Crystal & Symmetry & Theory & Result \\
\hline
GeHK & P2$_{1}$/m & ML-r²SCAN with spin–orbit coupling & SOC-induced conduction-band spin splitting 0 meV \\
CrNi$_{6}$Pt & Amm2 & ML-r2SCAN meta-GGA & C$_{44}$ 102 GPa \\
Bi$_{3}$BrO$_{4}$ & C2/c & ML-r2SCAN meta-GGA & F$_{vib}$(50 K) 43 meV per atom \\
CaCu3As2 & C2/m & ML-revTPSS & magnetic moment 0.00 μ_B/atom \\